Learned estimates of DFT results for possibly hypothetical materials.

ML-r2SCAN+rVV10 run on non-crystalline 55.2Al2O3·17.2P2O5·27.6SiO2 (remark: a learned potential made the glass) finished: energy of formation from the elements = -3.0 eV atom⁻¹